Estimates, from a fitted model

For each compound: ML-estimated bulk modulus [GPa]; ML-estimated Debye temperature [K]; ML-estimated mean atomic volume [Å³]; ML-estimated thermal conductivity [W/(m K)]
NbSe0.27S1.73 is 54 277 19.82 5.1
In0.5121Ga0.027Nb3Te4 is 74 210 24.8 1.51
Yb2S3O12 is 41.1 327 14.23 3.60
SrTi(SiO3)3 is 119 598 12.69 2.73
TiNbAlN is 187 604 13.33 25.7
IrPbNO2 is 134 256 13.52 4.84
RuSb3 is 103 269 23.6 4.72
Ni(BrO3)2 is 32.0 288 13.97 2.98
TmGe2Te6IO17 is 40.0 265 15.98 1.35
CuHfO3 is 129 393 11.63 4.06
TcGeO4 is 198 596 10.42 8.7
Zr3N2 is 195 466 14.41 20.7
NiSc2O4 is 179 555 11.28 6.5
LiAgMoO4 is 65 258 13.31 1.18
In2Ni is 94 268 18.86 101
La1.96Sr0.2V1.8Mo0.04O6 is 160 456 12.18 3.24